Mg2Ti2Zn3Co [P-43m]; ML-DFT (r2SCAN); L* 77.2
monoclinic Al₂CuGe₂ [C2/m]; ML-DFT (r2SCAN); L* 80.7
orthorhombic NbCoIr₂ [Amm2]; ML-DFT (r2SCAN); L* 81.5
tetragonal Ni₉GaSb₂ [P4/mmm]; ML-DFT (r2SCAN); L* 83.6
monoclinic Pt₄GaAu [C2/m]; ML-DFT (r2SCAN); L* 82.7
tetragonal RhSn₅ [I4/mcm]; ML-DFT (r2SCAN); L* 84.8
hexagonal La₂Pt₃Sn [P6₃/mmc]; ML-DFT (r2SCAN); L* 76.8
CaAg2Sn [Fm-3m]; ML-DFT (r2SCAN); L* 86.4
monoclinic Y₅SeO₄ [C2/m]; ML-DFT (r2SCAN); L* 88.0
trigonal Sr₂Ga₅NiPt₂ [P3m1]; ML-DFT (r2SCAN); L* 78.9
Mn2CAs [P63/mmc]; ML-DFT (r2SCAN); L* 77.7
trigonal Th₃ZnIn₃SnAu₆ [P3m1]; ML-DFT (r2SCAN); L* 81.0
Ba8RhAu2Ga [Cmmm]; ML-DFT (r2SCAN); L* 77.4
tetragonal Zr₄AsAg [P4/mcc]; ML-DFT (r2SCAN); L* 79.2
ReRh3 [P63/mmc]; ML-DFT (r2SCAN); L* 84.9
tetragonal Ni₂GePd [P4/mmm]; ML-DFT (r2SCAN); L* 85.8
rhombohedral Nb₃Mn₈Ga [R3m]; ML-DFT (r2SCAN); L* 81.1
tetragonal CaTi₈ZnAg₆ [I4mm]; ML-DFT (r2SCAN); L* 80.9
orthorhombic Zn₂GaCu₇Ge₂Bi₃ [Imm2]; ML-DFT (r2SCAN); L* 84.4
tetragonal Ba₂Pt₄Bi₃As [P4̄m2]; ML-DFT (r2SCAN); L* 73.9
cubic ScSnBaIn [F4̄3m]; ML-DFT (r2SCAN); L* 77.0
hexagonal Ti₈SnP₃C₄ [P6₃/mmc]; ML-DFT (r2SCAN); L* 75.9
orthorhombic La₂PtGa [Amm2]; ML-DFT (r2SCAN); L* 78.2
MgY5Zn6 [Cmmm]; ML-DFT (r2SCAN); L* 76.5
rhombohedral SrCa₆Al₂₄Cu₉Pd₂ [R3̄m]; ML-DFT (r2SCAN); L* 81.9
triclinic Sn₂Ga₄Bi [P1̄]; ML-DFT (r2SCAN); L* 91.7
tetragonal Mg₂ZnCd₈In₁₀Ga₆ [I4/mmm]; ML-DFT (r2SCAN); L* 94.3
monoclinic Zn₈Sn₂Si [C2/m]; ML-DFT (r2SCAN); L* 90.1
trigonal Hf₃Mg₂TiAl₂PdAu₃ [P3]; ML-DFT (r2SCAN); L* 77.3
tetragonal VCuZnAl [P4mm]; ML-DFT (r2SCAN); L* 80.9
RhCu3Zn [C2/m]; ML-DFT (r2SCAN); L* 82.7
orthorhombic La₆InGa₁₀Ag₈ [Cmmm]; ML-DFT (r2SCAN); L* 79.8